ML estimates for possibly hypothetical materials (not simulated directly)

When the W5Si3/Si (001) contact is calculated with ML-r²SCAN with HSE06 band edges (remark: this method failed a lab check), the Schottky barrier Φ_n is 0.59 eV.